# Learned estimates of DFT results for materials that may not exist

With ML-r2SCAN+U, we obtain for the (11-20) surface of Fe3O3(PO4) in R3m (from the bulk band edges) an ionization potential (IP) of 7.83 eV.

With ML-r2SCAN+rVV10, we obtain for Fm-3m YB12(100) on P42/mnm SnO2(100) (remark: this method failed a lab check) a separation work of 2.97 J/m^2.

With ML-r²SCAN, we obtain for the (211) surface of Sm2Zn2Pt in P4/mbm a work function of 3.35 eV.

With ML-r2SCAN+rVV10, we obtain for Ba4As2O(001) deposited on ZnSnP2(110), lattice match 2 (remark: this method failed a lab check) a separation work of 0.81 J/m^2.